Values estimated by a neural network for real and hypothetical materials (not simulated directly):

ML-DFT-r2SCAN run on amorphous SiO2/HfO2 gate stack with 50% Dy–50% Y oxide dipole layer (remark: a learned potential made the glass; this method failed a lab check; the HfO2 is largely crystalline) finished: ΔV_th = -0.390 V
ML-DFT-HSE06 run on intermetallic Sr8Sn4Hg3Bi3 (space group R3, no. 146) finished: predicted bandgap = 0.20 eV
ML-DFT-HSE06 run on SrSF (space group C2/m, no. 12) finished: ε_∞ = 3.21
ML-DFT-r2SCAN run on amorphous SiO2/HfO2 gate stack with 75% P–25% La oxide dipole layer (remark: a learned potential made the glass; this method failed a lab check; the HfO2 is largely crystalline) finished: ΔV_th = -0.541 V
an ML model of a dielectric-dependent hybrid+SOC run on Ba0.5Pb0.5Zr0.5Ti0.5O3/potassium tantalate interface, coherently strained to (001)-oriented PrScO3 (remark: this method failed a lab check) finished: valence-band offset (Ba0.5Pb0.5Zr0.5Ti0.5O3 minus KTaO3) = 0.66 eV
ML-r²SCAN with HSE06 band edges run on aluminum nitride (AlN) (space group P63mc, no. 186), Be_Al center (remark: further charges may be stable) finished: (-1/0) level relative to the valence band maximum = 1.28 eV
ML-r²SCAN+rVV10 with HSE06 band edges run on film of iron(110) on Zr-terminated orthorhombic perovskite-structured strontium zirconate (101) finished: electron injection barrier = 1.85 eV
ML-DFT-r2SCAN run on Si–Y–Ta–O–N glass (24.2 at.% Si, 11.4 at.% Y, 2.3 at.% Ta, 44.1 at.% O and 18 at.% N) (remark: a learned potential made the glass) finished: predicted bandgap energy with band tails included = 3.30 eV